Machine-learning estimates, not calculations

Formula  Functional  W_sep [J m-2]
PdCoO2(0001) [R-3m] on CuMnAs(100) [P4/nmm]  ML-r2SCAN+rVV10  4.18